Formula & Method & Shortest distance across [Å] \\
\hline
cubic CaS(100)/L12-ordered CuAu3(100) junction & ML-r2SCAN+rVV10 & 2.45 \\
tetragonal CoPt(001)/defect chalcopyrite ZnAl2Se4(100) junction & ML-r2SCAN+rVV10 & 2.35 \\
hexagonal MnTe(11-20)/cubic ThO2(111) junction & ML-r2SCAN+rVV10 & 2.04 \\
cubic BP(110)/tetragonal SnO2(101) junction & ML-r2SCAN+rVV10 & 1.40 \\
cubic NaF(100)/tetragonal SnO2(110) junction & ML-r2SCAN+rVV10 & 2.10 \\
L12 TmIn3(110)/cubic Mg2Sn(111) junction & ML-r2SCAN+rVV10 & 2.89 \\
orthorhombic LaLuO3(100)/tetragonal Ba2ZrO4(001) junction, coincidence cell 2 & ML-r2SCAN+rVV10 & 2.37 \\
Chevrel-phase Mo3Te4(10-11)/cubic Ge(110) junction & ML-r2SCAN+rVV10 & 2.55 \\
Co2Si-type Ni2Ge(100)/C49 ZrSi2(001) junction, coincidence cell 3 & ML-r2SCAN+rVV10 & 2.16 \\
orthorhombic Cu2GeTe3(010)/hexagonal GaN(10-10) junction & ML-r2SCAN+rVV10 & 1.94 \\
chalcopyrite AgGaTe2(101)/hexagonal ZrNi3(10-11) junction & ML-r2SCAN+rVV10 & 2.37 \\
P63/mmc Zr(10-11) on Immm CsO(011) & ML-r2SCAN+rVV10 & 3.77 \\
cubic MgAl2O4(111)/tetragonal Ca2ZnN2(110) junction & ML-r2SCAN+rVV10 & 1.88 \\
tetragonal BaO2(001)/rhombohedral Sr3P2O8(0001) junction & ML-r2SCAN+rVV10 & 2.57 \\
orthorhombic Zr3AlN(021)/trigonal TiSe2(0001) junction & ML-r2SCAN+rVV10 & 2.54 \\
R-3m KNdS2(10-14) on Fd-3m Ge(100) & ML-r2SCAN+rVV10 & 2.42 \\
Pm-3m YAg(110) on I4/mmm Sr4As2O(001) & ML-r2SCAN+rVV10 & 2.87 \\
tetragonal SrO2(001)/cubic Ge(110) junction & ML-r2SCAN+rVV10 & 1.74 \\
tetragonal CaHI(001)/high-temperature BaGeO3(001) junction & ML-r2SCAN+rVV10 & 3.29 \\
hexagonal MoSe2(0001)/cubic GaAs(110) junction, coincidence cell 2 & ML-r2SCAN+rVV10 & 3.50 \\
tetragonal Ba2Nb5O9(001)/cubic Ir(100) junction, coincidence cell 3 & ML-r2SCAN+rVV10 & 2.68 \\
tetragonal Ta4N5(100)/monoclinic Hf2Te(001) junction & ML-r2SCAN+rVV10 & 2.10 \\
P63/m Si3N4(11-20) on P63/mmc LaSeF(0001) & ML-r2SCAN+rVV10 & 1.73 \\
I41/a BaWO4(101) on Pnma Sb2S3(100) & ML-r2SCAN+rVV10 & 2.73 \\
cubic LaSe(100)/cubic OsSi(100) junction & ML-r2SCAN+rVV10 & 2.68 \\
bct In(001)/rhombohedral ZnTiO3(10-14) junction & ML-r2SCAN+rVV10 & 2.29 \\
tetragonal Mo2N(001)/orthorhombic Na2PtO2(001) junction & ML-r2SCAN+rVV10 & 2.14 \\
CsCl-type TiRe(100)/ε-GaSe(0001) junction & ML-r2SCAN+rVV10 & 2.46 \\
4H-CdBr2(0001) [4H polytype]/palmierite-type Sr3V2O8(0001) junction & ML-r2SCAN+rVV10 & 3.33 \\
I4/mmm VNi3(001) on Pm-3m CsPbF3(100), fit 2 & ML-r2SCAN+rVV10 & 1.85 \\
D88 Ti5Si3(0001)/cubic C(110) junction & ML-r2SCAN+rVV10 & 1.98 \\
cubic ScPd3(110)/tetragonal SnO2(101) junction, coincidence cell 2 & ML-r2SCAN+rVV10 & 1.97 \\